ML estimates for possibly hypothetical materials:

Crystal	Space group	System	Theory	Remark	Result
amorphous Ga15As7Te63Se15	-	-	ML-hybrid DFT (HSE06)	a learned potential made the glass	predicted gap without tail states 1.3 eV
a-Hf₀.₆Ti₀.₂₆Zr₀.₁₄O₂	-	-	ML-r2SCAN with HSE06's shift	a learned potential made the glass; this method failed a lab check	predicted Tauc gap 4.3 eV
Rb₂PoTe₃O₁₂	R3̄m, No. 166	-	ML-hybrid DFT (HSE06)	without LO-TO splitting	highest zone-center phonon 838 cm-1
SrCu₂AlS₄	I4̄2m, No. 121	-	ML-DFT (r2SCAN)	-	predicted band gap 0.0 eV
amorphous Si66Zr34 oxynitride with 12% N	-	-	ML-DFT (r2SCAN)	a learned potential made the glass	static dielectric constant 9
Tl₄As₂O₇	P3̄m1, No. 164	-	ML-r2SCAN+rVV10	-	predicted band gap 2.7 eV
rhombohedral NaN₃(011̄2) on hexagonal InN(101̄0)	-	-	ML-r2SCAN+rVV10 with HSE06 band edges	-	valence offset (film less substrate) -1.2 eV
hexagonal Mg(101̄1) on cubic Cu₂O(110)	-	-	ML-r2SCAN+rVV10 with HSE06 band edges	this method failed a lab check	electron barrier 0.5 eV
Hg2BeGeS4	P-1	-	ML-DFT (r2SCAN)	-	mean lattice thermal conductivity with one isotope of each element at 300 K by the Boltzmann equation in r2SCAN 1.0 W/(m K)
NdCo2Ge2	I4/mmm	-	ML-DFT-PBEsol	-	bulk modulus 132 GPa
Sc6SiP2Te3	C2/m	-	ML-DFT (r2SCAN)	-	plasma frequency 3.2 eV
Ti₄VS₈	C2/m, No. 12	-	ML-DFT (r2SCAN)	-	bulk modulus 64 GPa
NaCa2Hg2C6N5	P21/m	(30-1) surface, from the bulk band edges	ML-hybrid DFT (HSE06)	-	ionization potential 6.6 eV
Ba5Pd4Cu4	Pmma	-	ML-r2SCAN+rVV10	-	formation energy -0.3 eV/atom
KNaSrBr4	Imma	-	ML-r2SCAN+rVV10	-	predicted band gap 4.9 eV
single-layer MoSSe (S side down)/As(0001)	-	-	ML-r2SCAN+rVV10 with HSE06 band edges	this method failed a lab check	electron barrier 0.2 eV
Mg₂MoRuO₆	P6₃/m, No. 176	neutral oxygen vacancy, O-rich regime	ML-r2SCAN+U	-	formation energy 4.5 eV
Ti₃Ru₄Ga	R3̄m, No. 166	-	ML-DFT (r2SCAN)	-	predicted band gap 0.0 eV
tetragonal BaO₂(001) on cubic GeTe(110)	-	-	ML-r2SCAN+rVV10 with HSE06 band edges	-	valence offset (film less substrate) -1.3 eV
(0001) Rb₂AgSrAsSe surface	P3̄m1, No. 164	-	ML-r2SCAN+rVV10	-	ionization potential 1.5 eV
Pb₂ZrTiO₆ (PZT 50/50)	R3m, No. 160	-	ML-DFT (r2SCAN)	-	electronic permittivity 6.2
Cu4Ge3SiO12	Pmm2	-	ML-r2SCAN+U	-	formation energy -1.6 eV/atom
Cs2Mg2Se3	P213	(100) surface	ML-r2SCAN+rVV10	-	ionization potential 4.0 eV
Sr2TeSe	R3m	-	ML-r2SCAN+D4	-	bulk modulus 35 GPa